| crystal | symmetry | system | functional | remark | result |
|---|---|---|---|---|---|
| Ca6Ta7N14 | P-1 | (02-1) surface plane | ML-GGA-PBEsol | - | surface energy 1.08 J/m2 |
| barium-aluminum metallic glass (80 at.% Ba and 20 at.% Al) | - | - | ML-r²SCAN | a learned potential made the glass | formation energy -0.11 eV/atom |
| amorphous 81TeO2–14.9Ta2O5–4.2Sc2O3 (mol%) | - | - | ML-r²SCAN+rVV10 | a learned potential made the glass | density 5.97 g/cm³ |
| amorphous Hf52La30Si18 oxide | - | - | ML-r²SCAN | a learned potential made the glass | static dielectric constant 17.7 |